Wherever a method is named below, the value is a machine-learned estimate of what it would give, not a calculation or measurement. Some random noise has been added.

Question: For Be substituting for Si at the interface between La$_{2}$Ni$_{3}$ (relaxed from COD 1540869) and Si(110) (remark: an idealized interface), what is the segregation energy per dopant atom in surrogate r2SCAN? Answer: -1.5 eV.
What does surrogate r2SCAN give for the interface segregation energy (referenced to the dopant inside the semiconductor, negative if the best interface site attracts it) of an extra Li atom between lattice sites at an interface site in the Cd/Si(111) stack (remark: an idealized interface)? -0.89 eV.
Surrogate r2SCAN predicts the segregation energy per dopant atom for P occupying one Si site in the interfacial region of YGe/Si(111) (remark: an idealized interface) to be about -1.4 eV.
Modelling an interstitial Mn atom at an interface site in the Au/Si(110) stack (remark: an idealized interface) with surrogate r2SCAN, one finds that the segregation energy is about -1.2 eV.
